nickel monoaluminide (110)/zirconium nitride (110) interface
functional: ML-r2SCAN+rVV10
remark: this method failed a lab check
ideal work of separation: 2.90 J/m2

zinc(0001)/strontium oxide (110) interface
functional: ML-r2SCAN+rVV10
remark: this method failed a lab check
ideal work of separation: 1.34 J/m2

cobalt(0001)/YLF(101) interface
functional: ML-r2SCAN+rVV10
remark: this method failed a lab check
ideal work of separation: 0.48 J/m2

scandium(0001)/molybdenum monocarbide (10−11) interface
functional: ML-r2SCAN+rVV10
remark: this method failed a lab check
ideal work of separation: 3.94 J/m2

sodium(110)/tungsten disilicide (001) interface
functional: ML-r2SCAN+rVV10
remark: this method failed a lab check
ideal work of separation: 1.49 J/m2

beryllium(0001)/magnesium titanate (0001) interface
functional: ML-r2SCAN+rVV10
remark: this method failed a lab check
ideal work of separation: 0.58 J/m2

NiAl(110) on B-ended ZrB2(0001) (aluminium diboride structure)
functional: ML-r2SCAN+rVV10
remark: this method failed a lab check
ideal work of separation: 4.21 J/m2

Ce(001) on InTaO4(010) (wolframite structure)
functional: ML-r2SCAN+rVV10
remark: this method failed a lab check
ideal work of separation: 2.67 J/m2

Ni(111) on MgWO4(010) (wolframite structure)
functional: ML-r2SCAN+rVV10
remark: this method failed a lab check
ideal work of separation: 0.90 J/m2

iridium(111)/tungsten trioxide (−101) interface
functional: ML-r2SCAN+rVV10
remark: this method failed a lab check
ideal work of separation: 0.61 J/m2

Al(001) on Ta-ended Ta2N(10−11) (ε-Fe2N structure)
functional: ML-r2SCAN+rVV10
remark: this method failed a lab check
ideal work of separation: 3.95 J/m2

cerium(001)/corundum-type indium oxide (0001) interface
functional: ML-r2SCAN+rVV10
remark: this method failed a lab check
ideal work of separation: 2.89 J/m2

CuZn(110)/sodium tantalate (120) interface
functional: ML-r2SCAN+rVV10
remark: this method failed a lab check
ideal work of separation: 0.60 J/m2

tin(100)/osmium dioxide (110) interface
functional: ML-r2SCAN+rVV10
remark: this method failed a lab check
ideal work of separation: 1.83 J/m2

potassium(110)/Si-terminated cobalt monosilicide (111) interface
functional: ML-r2SCAN+rVV10
remark: this method failed a lab check
ideal work of separation: 1.38 J/m2

calcium(001)/Ca-terminated calcium zirconate (010) interface
functional: ML-r2SCAN+rVV10
remark: this method failed a lab check
ideal work of separation: 1.00 J/m2

Sn(100) on Al-ended Nb2AlC(0001) (211 MAX structure)
functional: ML-r2SCAN+rVV10
remark: this method failed a lab check
ideal work of separation: 1.87 J/m2

Na(110) on Si2N2O(110) (sinoite structure)
functional: ML-r2SCAN+rVV10
remark: this method failed a lab check
ideal work of separation: 1.45 J/m2

tin(100)/cobalt monosilicide (110) interface
functional: ML-r2SCAN+rVV10
remark: this method failed a lab check
ideal work of separation: 1.55 J/m2

CuZn(110)/molybdenum disilicide (110) interface
functional: ML-r2SCAN+rVV10
remark: this method failed a lab check
ideal work of separation: 2.97 J/m2

osmium(0001)/sodium fluoride (001) interface
functional: ML-r2SCAN+rVV10
remark: this method failed a lab check
ideal work of separation: 0.42 J/m2

gold(001)/Ti-terminated Ti2AlN(0001) interface
functional: ML-r2SCAN+rVV10
remark: this method failed a lab check
ideal work of separation: 4.58 J/m2

Sb(0001) on BaO(110) (rock salt structure)
functional: ML-r2SCAN+rVV10
remark: this method failed a lab check
ideal work of separation: 0.78 J/m2

Cu3Au(111)/tungsten dioxide (111) interface
functional: ML-r2SCAN+rVV10
remark: this method failed a lab check
ideal work of separation: 1.51 J/m2